ML-r²SCAN+U predicts that Cr4HgPbO8 (Pba2) has an orientation-averaged linear expansion coefficient α(300 K) of 6.8 ppm/K.
ML-r²SCAN+rVV10, quasi-harmonic to first order predicts that Ag1 As2 Ga3 S2 (P-4m2) has a direction-averaged linear expansion coefficient α_L(300 K) computed with the r2SCAN functional of 5.5 ppm/K.
ML-r²SCAN gives Cu1 S2 Sm1 (R-3m) an orientation-averaged linear expansion coefficient α(300 K) of 5.9 ppm/K.
ML-r²SCAN, quasi-harmonic to first order gives Co2 N20 O5 Si15 Zn3 (P-1) a direction-averaged linear expansion coefficient α_L(300 K) computed with the r2SCAN functional of 2.2 ppm/K.
ML-r²SCAN predicts that Ga10 Mn3 (Im-3) has an orientation-averaged linear expansion coefficient α(300 K) of 16.9 ppm/K.
ML-r²SCAN gives CaSiP2 (P-4m2) an orientation-averaged linear expansion coefficient α(300 K) of 10.3 ppm/K.
ML-r²SCAN, quasi-harmonic to first order gives Ag5 Hg1 Ti1 (P4/mmm) a direction-averaged linear expansion coefficient α_L(300 K) computed with the r2SCAN functional of 18.7 ppm/K.
ML-r²SCAN, quasi-harmonic to first order gives Al1 N2 Ti3 (I-4) a direction-averaged linear expansion coefficient α_L(300 K) computed with the r2SCAN functional of 7.0 ppm/K.